This document contains no calculations or measurements, only machine-learned estimates of what each named method would give. Some random noise has been added.

The predicted binding energy (neutral pair relative to its separate neutral parts, positive if bound) for the nearest-neighbour pair of Co at an interstitial site and a single Bi atom replacing Ge in SiGe, using ML-predicted HSE06, is 0.4 eV.
Method: ML-predicted HSE06; property: binding energy (drop in energy from two distant neutral defects to one neutral pair); structure: the Mn interstitial directly beside one Ti atom in an interstitial position in Si (Fd-3m); value: about 1.4 eV.
In this work, the association energy (energy released on pairing, with all species neutral) for Na substituting for Ge next to the Ni_Ge substitutional defect in Ge (Fd-3m) at the ML-predicted HSE06 level is 1.4 eV.
With exchange and correlation described by ML-predicted HSE06, the defect-pair binding energy for substitutional Y on the Si site directly beside substitutional P on the Si site in Si (remark: all defects neutral) is 2.23 eV.
The association energy (energy released on pairing, with all species neutral) obtained with ML-predicted HSE06 for La occupying one Ge site with one Re atom in place of a host Ge atom as its nearest neighbour in Ge (Fd-3m) is 1.8 eV.
Q: What is the ML-predicted HSE06 defect-pair binding energy for interstitial O as a nearest neighbour of Pt occupying one Ge site in germanium (remark: all defects neutral)? A: 0.39 eV.
The table lists the ML-predicted HSE06 neutral complex binding energy for F substituting for Ge next to Nb at a site normally held by Si in SiGe, ordered as zinc blende (the real alloy is random) as 2.71 eV.
Evaluating the complex binding energy (sum of the two neutral formation energies minus that of the neutral pair) for one Al atom in an interstitial position and W at an interstitial site in adjacent positions in the SiGe, ordered as zinc blende (the real alloy is random) lattice with ML-predicted HSE06 gives about 0.74 eV.
For germanium containing Cr at an interstitial site and Ca occupying one Ge site as nearest neighbours, the pair stabilization energy (energy saved by combining two neutral defects into a neutral complex) at the ML-predicted HSE06 level of theory is 1.96 eV.
What does ML-predicted HSE06 give for the association energy (energy released on pairing, with all species neutral) of an interstitial Li atom as a nearest neighbour of one Hf atom in place of a host Si atom in Si (Fd-3m)? about 0.48 eV.
The table lists the ML-predicted HSE06 pairwise binding energy for a single As atom replacing Si and Ru substituting for Si on neighbouring sites in silicon (remark: all defects neutral) as about 1.5 eV.
